C₆H₉Cl₃N₂O₅Sn (P-1, No. 2); ML-DFT-HSE06; estimated band gap 4.23 eV
PbTa₄O₂ (P3m1, No. 156), (01-15) surface; ML-DFT-r2SCAN; work function 3.93 eV
Sr₆Mg₂Sn₃GeAu₈ (Immm, No. 71); ML-DFT-r2SCAN; shear modulus 23.3 GPa
V₇TiC₈ (Fm-3m, No. 225), (100) surface; ML-r2SCAN+rVV10; work function 4.24 eV
DyAlW4O14 (C2/c); ML-DFT-r2SCAN (remark: without LO-TO splitting); top optical phonon 986 cm-1
amorphous Cu73Zr27; ML-DFT-r2SCAN (remark: a learned potential made the glass; the modulus is about 15% above a fully relaxed glass's); Young's modulus 91 GPa
MnZr3N2 (P63/mmc), neutral Mn vacancy, Mn-rich; ML-DFT-r2SCAN; defect formation energy 1.07 eV
rock salt titanium monosulphide, (100) surface; an ML model of the study of adsorption in HSE06 (starting from r2SCAN+rVV10's structures); adsorption energy of S by HSE06 -0.69 eV
rock salt-structured CaO(001)–Sc(0001) interface; ML-r2SCAN+rVV10 with HSE06 band edges; electron barrier 0.95 eV
β-AlGaO₃/β-In₀.₅Al₀.₅GaO₃, strained to β-Al₀.₂₅Ga₁.₇₅O₃ (010); an ML model of a dielectric-dependent hybrid + SOC (remark: this method failed a lab check); hole barrier from the first layer into the second -0.25 eV
a-Hf₀.₈₂Sr₀.₁₃La₀.₀₅O₁.₈₄₅; ML-r2SCAN with HSE06's shift (remark: a learned potential made the glass; this method failed a lab check); estimated Tauc gap 5.54 eV
Ag7O8(SO4) (Cm); ML-DFT-PBEsol; shear modulus 25.2 GPa